Estimates for ideal, clean interfaces

Q: What does ML-predicted r2SCAN+rVV10 give for the HoN(100)/DyNiSb(110) interface?
A: The work of separation per unit area is 1.24 J m-2.